Surrogate-model predictions

{"compound": "monoclinic HfO2", "system": "C_Hf–W_Hf pair", "method": "ML-estimated HSE06", "binding energy ((C_Hf–W_Hf)• from C_Hf× + W_Hf•, positive = bound) [eV]": 0.74}